# Surrogate-model predictions

ML ZrS2 on a Ni (100) electrode was studied in ML-r²SCAN+rVV10, where its energy per unit area to separate the interface into unrelaxed slabs equals 2.08 J m⁻².
Within ML-r²SCAN+rVV10, ML SnS on a Pd (100) electrode is found to have an energy per unit area to separate the interface into unrelaxed slabs of 2.48 J m⁻².
Within ML-r²SCAN+rVV10, ML GeS on a 1T-TaS2 electrode is found to have an energy per unit area to separate the interface into unrelaxed slabs of 0.33 J m⁻².
ML Sb2Te3 on a TiN (100) electrode was studied in ML-r²SCAN+rVV10, where its energy per unit area to separate the interface into unrelaxed slabs equals 0.70 J m⁻².
monolayer WSSe (S side down) on Au(100) was studied in ML-r²SCAN+rVV10, where its energy per unit area to separate the interface into unrelaxed slabs equals 0.69 J m⁻².
ML GeS on a ZrC (100) electrode was studied in ML-r²SCAN+rVV10, where its energy per unit area to separate the interface into unrelaxed slabs equals 1.03 J m⁻².
Within ML-r²SCAN+rVV10, ML h-BN on a Ta (110) electrode is found to have an energy per unit area to separate the interface into unrelaxed slabs of 0.32 J m⁻².
ML GeS on a Rh (111) electrode was studied in ML-r²SCAN+rVV10, where its energy per unit area to separate the interface into unrelaxed slabs equals 2.50 J m⁻².
Within ML-r²SCAN+rVV10, ML SnSe2 on an AuIn2 (111) electrode is found to have an energy per unit area to separate the interface into unrelaxed slabs of 0.83 J m⁻².
Within ML-r²SCAN+rVV10, monolayer MoSSe (S side down) on TiN(100) is found to have an energy per unit area to separate the interface into unrelaxed slabs of 0.82 J m⁻².
Within ML-r²SCAN+rVV10, ML ZrNCl on a NiSi2 (110) electrode is found to have an energy per unit area to separate the interface into unrelaxed slabs of 0.28 J m⁻².
Within ML-r²SCAN+rVV10, monolayer MoSSe (S side down) on NiTe2 is found to have an energy per unit area to separate the interface into unrelaxed slabs of 0.30 J m⁻².
Within ML-r²SCAN+rVV10, ML α-In2Se3 (tetrahedral In down) on a Zn (10-10) electrode is found to have an energy per unit area to separate the interface into unrelaxed slabs of 0.31 J m⁻².
ML HfSe2 on a Pt (100) electrode was studied in ML-r²SCAN+rVV10, where its energy per unit area to separate the interface into unrelaxed slabs equals 1.46 J m⁻².
ML α-In2Se3 (tetrahedral In down) on a NiSi2 (110) electrode was studied in ML-r²SCAN+rVV10, where its energy per unit area to separate the interface into unrelaxed slabs equals 0.33 J m⁻².
Within ML-r²SCAN+rVV10, ML GeS on a Ta (110) electrode is found to have an energy per unit area to separate the interface into unrelaxed slabs of 5.05 J m⁻².
Within ML-r²SCAN+rVV10, monolayer Bi2Se3 on RhTe2 is found to have an energy per unit area to separate the interface into unrelaxed slabs of 0.30 J m⁻².
Within ML-r²SCAN+rVV10, monolayer WSi2N4 on Cu(110) is found to have an energy per unit area to separate the interface into unrelaxed slabs of 0.51 J m⁻².
monolayer Bi2Te3 on TaS2 was studied in ML-r²SCAN+rVV10, where its energy per unit area to separate the interface into unrelaxed slabs equals 0.29 J m⁻².
ML MoS2 on a Pt3Sn (111) electrode was studied in ML-r²SCAN+rVV10, where its energy per unit area to separate the interface into unrelaxed slabs equals 0.94 J m⁻².
monolayer HfSe2 on TiN(100) was studied in ML-r²SCAN+rVV10, where its energy per unit area to separate the interface into unrelaxed slabs equals 0.90 J m⁻².
ML MoSi2N4 on a CoSi2 (111) electrode was studied in ML-r²SCAN+rVV10, where its energy per unit area to separate the interface into unrelaxed slabs equals 0.34 J m⁻².
Within ML-r²SCAN+rVV10, ML BiOI on a NiSi2 (110) electrode is found to have an energy per unit area to separate the interface into unrelaxed slabs of 0.29 J m⁻².
ML HfS2 on an In (001) electrode was studied in ML-r²SCAN+rVV10, where its energy per unit area to separate the interface into unrelaxed slabs equals 0.45 J m⁻².
ML BiOBr on a Cu (100) electrode was studied in ML-r²SCAN+rVV10, where its energy per unit area to separate the interface into unrelaxed slabs equals 0.50 J m⁻².
ML PtSe2 on a RhTe2 electrode was studied in ML-r²SCAN+rVV10, where its energy per unit area to separate the interface into unrelaxed slabs equals 0.38 J m⁻².
Within ML-r²SCAN+rVV10, ML PbI2 on a Cu (110) electrode is found to have an energy per unit area to separate the interface into unrelaxed slabs of 0.52 J m⁻².
Within ML-r²SCAN+rVV10, ML PtSe2 on a Nb2CS2 electrode is found to have an energy per unit area to separate the interface into unrelaxed slabs of 0.31 J m⁻².
Within ML-r²SCAN+rVV10, ML InSe on a HfN (100) electrode is found to have an energy per unit area to separate the interface into unrelaxed slabs of 2.21 J m⁻².
ML ZrS3 on a Ti (0001) electrode was studied in ML-r²SCAN+rVV10, where its energy per unit area to separate the interface into unrelaxed slabs equals 6.47 J m⁻².
ML WSSe (S side down) on a TiTe2 electrode was studied in ML-r²SCAN+rVV10, where its energy per unit area to separate the interface into unrelaxed slabs equals 0.27 J m⁻².
Within ML-r²SCAN+rVV10, monolayer Bi2Te3 on Pt(111) is found to have an energy per unit area to separate the interface into unrelaxed slabs of 1.65 J m⁻².